| Crystal | Method | Remark | n-SBH [eV] |
|---|---|---|---|
| 1L-WSe2 on a TiS2 electrode | ML-r2SCAN+rVV10 with HSE06 band edges | this method failed a lab check | 1.9 |
| 1L-SnSe on a HfTe2 electrode | ML-r2SCAN+rVV10 with HSE06 band edges | this method failed a lab check | 1.4 |
| 1L-BiOI on a WSi2(110) electrode | ML-r2SCAN+rVV10 with HSE06 band edges | this method failed a lab check | -0.6 |
| 1L-ZrS2 on a VSe2 electrode | ML-r2SCAN+rVV10 with HSE06 band edges | this method failed a lab check | 0.3 |
| monolayer WSSe (Se side down) on V(110) | ML-r2SCAN+rVV10 with HSE06 band edges | this method failed a lab check | 1.0 |
| 1L-MoSi2N4 on a HfN(100) electrode | ML-r2SCAN+rVV10 with HSE06 band edges | this method failed a lab check | -0.1 |
| 1L-MoSi2N4 on a Td-MoTe2 electrode | ML-r2SCAN+rVV10 with HSE06 band edges | this method failed a lab check | 1.0 |
| 1L-HfS2 on a CuZn(110) electrode | ML-r2SCAN+rVV10 with HSE06 band edges | this method failed a lab check | 0.3 |
| 1L-antimonene on a Ru(10-10) electrode | ML-r2SCAN+rVV10 with HSE06 band edges | this method failed a lab check | 1.0 |
| 1L-h-BN on a Re(0001) electrode | ML-r2SCAN+rVV10 with HSE06 band edges | this method failed a lab check | 2.2 |
| 1L-InSe on a Rh(110) electrode | ML-r2SCAN+rVV10 with HSE06 band edges | this method failed a lab check | 0.7 |
| monolayer PtS2 on Mg(0001) | ML-r2SCAN+rVV10 with HSE06 band edges | this method failed a lab check | 1.2 |
| 1L-SnSe2 on a PdBi2 electrode | ML-r2SCAN+rVV10 with HSE06 band edges | this method failed a lab check | 0.1 |
| 1L-MoSi2N4 on a Ru(10-10) electrode | ML-r2SCAN+rVV10 with HSE06 band edges | this method failed a lab check | 0.1 |
| 1L-PbI2 on a Zn(10-10) electrode | ML-r2SCAN+rVV10 with HSE06 band edges | this method failed a lab check | 0.0 |
| 1L-TiS3 on an Al(100) electrode | ML-r2SCAN+rVV10 with HSE06 band edges | this method failed a lab check | 0.1 |
| 1L-antimonene on a Ru(11-20) electrode | ML-r2SCAN+rVV10 with HSE06 band edges | this method failed a lab check | 1.0 |
| 1L-InSe on a MoSi2(110) electrode | ML-r2SCAN+rVV10 with HSE06 band edges | this method failed a lab check | 0.2 |
| 1L-ZrS3 on a Zn(10-10) electrode | ML-r2SCAN+rVV10 with HSE06 band edges | this method failed a lab check | 0.1 |
| 1L-MoSSe (Se side down) on a TiTe2 electrode | ML-r2SCAN+rVV10 with HSE06 band edges | this method failed a lab check | 1.3 |
| 1L-PdSe2 on a PdTe2 electrode | ML-r2SCAN+rVV10 with HSE06 band edges | this method failed a lab check | 1.0 |
| monolayer ZrSe2 on TiC(100) | ML-r2SCAN+rVV10 with HSE06 band edges | this method failed a lab check | 0.3 |
| 1L-MoSSe (S side down) on a ZrSiTe electrode | ML-r2SCAN+rVV10 with HSE06 band edges | this method failed a lab check | 0.6 |
| 1L-HfS2 on a Re(0001) electrode | ML-r2SCAN+rVV10 with HSE06 band edges | this method failed a lab check | 0.3 |